Surrogate-model predictions

surrogate r²SCAN+rVV10 predicts that CoAl (110) on spinel-structured MgGa2O4 (001) (remark: this method failed a lab check: a work of adhesion's change between two substrates) has a W_sep of 0.9 J/m^2.

surrogate r²SCAN+rVV10 predicts that Y(0001) on Sr-ended SrVO3(001) (cubic perovskite structure) (remark: this method has passed no lab check, and failed one on pairs that react) has a W_sep of 1.4 J/m^2.

surrogate r²SCAN+rVV10 predicts that Pmmn Cu3Al (021)/Fm-3m CsF (100) (remark: this method failed a lab check: work of separation) has a W_sep of 0.7 J/m^2.

surrogate r²SCAN+rVV10 predicts that P6_3/mmc Nb2AlC (0001)/R-3 CrCl3 (0001) (remark: this method failed a lab check: work of separation) has a W_sep of 1 J/m^2.

surrogate r²SCAN+rVV10 predicts that P-42_1c Pd4S (001)/P-3m1 Ag2F (10-10) has a W_sep of 1.9 J/m^2.

surrogate r²SCAN+rVV10 predicts that R-3m RbLuS2 (0001)/P4mm PbTiO3 (100) has a W_sep of 0.3 J/m^2.

surrogate r²SCAN+rVV10 gives Fm-3m HfN (100)/P4/mbm Nb3B2 (100) a W_sep of 3.8 J/m^2.

surrogate r²SCAN+rVV10 gives P21/c As2Se3(010) on R-3m KBiS2(10-14) a W_sep of 0.4 J/m^2.

surrogate r²SCAN+rVV10 predicts that Pm-3m LaPb3 (111)/P2_1/m Pt6Si5 (001) has a W_sep of 2.4 J/m^2.

surrogate r²SCAN+rVV10 predicts that Pbcn FeAl3Si2 (100)/F-43m TiPtSn (100) (remark: this method failed a lab check: work of separation) has a W_sep of 2.4 J/m^2.

surrogate r²SCAN+rVV10 gives P63/mcm Zr5Si3(10-10) on P213 RuSi(110) (remark: this method failed a lab check: work of separation) a W_sep of 4.2 J/m^2.

surrogate r²SCAN+rVV10 gives P4/mbm Nb3B2 (110)/Im-3m Nb (110) a W_sep of 5.4 J/m^2.

surrogate r²SCAN+rVV10 predicts that TiN (001) on aluminium diboride-structured YB2 (10−11) (remark: this method has passed no lab check, and failed one on pairs that react) has a W_sep of 2 J/m^2.

surrogate r²SCAN+rVV10 predicts that Fm-3m InTe (111)/Fm-3m Ir (100) has a W_sep of 2.9 J/m^2.

surrogate r²SCAN+rVV10 predicts that Sb(0001) on SrMoO4(001) (scheelite structure) (remark: this method failed a lab check: a work of adhesion's change between two substrates) has a W_sep of 0.3 J/m^2.

surrogate r²SCAN+rVV10 predicts that I-42d AgGaTe2 (101)/P6_3/mmc LaSeF (0001) has a W_sep of 0.5 J/m^2.